These calculated values have been blurred a little, so none is exact

Q: What does approximate HSE06 give for P hopping between interstitial positions in wurtzite GaN (triply positive)?
A: The ΔEm for migration in the (0 0 1) plane is 1.26 eV.

Task: estimate the approximate HSE06 result for O-vacancy-assisted migration of O-site N in wurtzite BeO (singly positive).
Answer: ΔEm for migration in the (0 0 1) plane 2.5 eV